Values estimated by a neural network (not calculations).

Task: estimate the ML model of a dielectric-dependent hybrid + spin-orbit coupling result for the Y0.5Bi0.5Sc0.5In0.5O3/SrSnO3 heterojunction (substrate: AgNbO3(001)) (remark: this method failed a lab check).
Answer: conduction-band edge of SrSnO3 above that of Y0.5Bi0.5Sc0.5In0.5O3 -1.38 eV

Task: estimate the ML-r2SCAN with HSE06's shift result for amorphous GeYOxNy (Ge:Y = 96:4, O:N = 50:50) (remark: a learned potential made the glass; this method failed a lab check).
Answer: estimated Tauc band gap 3.29 eV

Q: What does an ML model of a dielectric-dependent hybrid + spin-orbit coupling give for the BaxPb1−xSnO3 (x = 0.5)/PbSnO3 heterojunction (substrate: Ba0.5Pb0.5Hf0.25Sn0.75O3(001)) (remark: this method failed a lab check)?
A: The conduction-band edge of PbSnO3 above that of Ba0.5Pb0.5SnO3 is 0.50 eV.

Task: estimate the ML-DFT-r2SCAN result for amorphous Si92Y8 oxynitride with 12% N (remark: a learned potential made the glass).
Answer: formation energy per atom -2.70 eV/atom

Task: estimate the ML-r2SCAN+U result for Ba2 Hf2 Sb11 (No. 154).
Answer: E_form -0.53 eV/atom

Q: What does ML-r2SCAN+rVV10 give for Cl1 Cs6 Dy21 S34 (No. 12)?
A: The CBM effective mass is 0.69 m_0.

Task: estimate the ML-r2SCAN+rVV10 result for Sc2S3(001) grown on hexagonal MoS2(0001) (remark: this method failed a lab check).
Answer: work of separation W_sep 0.33 J/m^2

Q: What does ML-DFT-HSE06 give for Rb2Ca(CN)4 (Fd-3m)?
A: The estimated bandgap energy is 6.97 eV.

Task: estimate the ML-r2SCAN+U and HSE06 result for Fe2 O6 Sr3 (No. 9).
Answer: εs 16.9

Q: What does ML-r2SCAN+rVV10 give for the monolayer PtS2/Cu(100) interface?
A: The work of adhesion W_adh for rigid separation is 1.40 J/m^2.

Task: estimate the ML-r2SCAN+rVV10 with HSE06 band edges result for a silver vacancy in Ag1 In1 Si1 Te4 (No. 82) (remark: further charges may be stable).
Answer: charge-state transition level (0/-) referenced to the VBM 0.03 eV

Task: estimate the ML-DFT-r2SCAN result for the (101) surface of Ti2CuGe (P4/mmm).
Answer: surface energy 1.86 J/m^2

Q: What does ML-r2SCAN+rVV10 give for I-42d AgInS2(101) on C2/c Y2SiO5(20-1) (remark: this method failed a lab check)?
A: The work of separation W_sep is 0.94 J/m^2.

Task: estimate the ML-DFT-PBEsol result for Au1 N1 Pt1 Sr2 (No. 123).
Answer: E_form -0.70 eV/atom

Q: What does ML-DFT-r2SCAN give for Ge11 N16 (No. 81)?
A: The E_form is 0.00 eV/atom.

Task: estimate the ML-r2SCAN+rVV10 result for Nb2Se3(10-1) grown on Ag2GeO3(010), lattice match 2 (remark: this method failed a lab check).
Answer: work of separation W_sep 0.90 J/m^2